Cu3MnO4 in Cc by ML-HSE06 → predicted least direct gap 2.0 eV
monoclinic Cs$_2$PbTaOF$_5$ in P2$_1$/c by ML-r2SCAN → predicted least direct gap 1.6 eV
cubic Li$_4$Zn$_3$(AsO$_4$)$_3$Cl in P-43n by ML-HSE06 → predicted least direct gap 5.4 eV
Li2PtO2 in Immm by ML-r2SCAN → predicted least direct gap 2.2 eV
orthorhombic C$_7$Cl$_5$BrN$_2$ in Cmc2$_1$ by ML-HSE06 → predicted least direct gap 4.4 eV
hexagonal Cs$_3$Rb$_3$Hf$_2$NbAs$_5$Se$_{22}$ in P-6 by ML-r2SCAN+rVV10 → predicted least direct gap 1.3 eV
B13H10NO2As in C2 by ML-r2SCAN+rVV10 → predicted least direct gap 3.4 eV
rhombohedral Sr$_6$N$_2$Te$_3$ in R-3c by ML-r2SCAN+rVV10 → predicted least direct gap 2.1 eV
Ba3Sr3ReAg7F24 in Pm by ML-r2SCAN → predicted least direct gap 0.8 eV
SnPb3Se4 in P21/c by ML-r2SCANh → predicted least direct gap 1.0 eV
rhombohedral Ba$_6$Te$_2$ON$_6$ in R-3 by ML-HSE06 → predicted least direct gap 1.8 eV
tetragonal K$_5$Pr$_4$Ge$_4$O$_{16}$F in I-4 by ML-r2SCAN (remark: 4f levels left out) → predicted least direct gap 4.8 eV
triclinic Ba$_3$UCoSiO$_9$ in P-1 by ML-HSE06 → predicted least direct gap 3.3 eV
In6Se3S2 in P21/m by ML-HSE06 → predicted least direct gap 0.7 eV
orthorhombic HgSi$_2$PbO$_6$ in Amm2 by ML-PBEsol → predicted least direct gap 2.8 eV
GeC in Pbam by ML-HSEsol → predicted least direct gap 2.6 eV
SbOCl in P2 by ML-HSE06 → predicted least direct gap 4.2 eV
monoclinic CdMgInPN$_4$ in Pc by ML-HSE06 → predicted least direct gap 3.0 eV
monoclinic tellurium diiodide (TeI$_2$) in P2$_1$/m by ML-HSE06 → predicted least direct gap 1.7 eV
monoclinic ZrNbO$_4$Cl in Cc by ML-HSE06 → predicted least direct gap 4.3 eV
monoclinic CaLaGa$_3$O$_7$ in P2$_1$ by ML-r2SCAN → predicted least direct gap 4.0 eV
hexagonal IrTa$_3$O$_9$ in P6$_3$ by ML-r2SCAN → predicted least direct gap 1.9 eV
tetragonal BaCeF$_5$ in P4/mmm by ML-HSE06 → predicted least direct gap 4.5 eV
triclinic Li$_5$Ba$_6$Fe$_5$CdC$_4$Sn$_2$S$_{24}$ in P1 by ML-HSE06 → predicted least direct gap 1.7 eV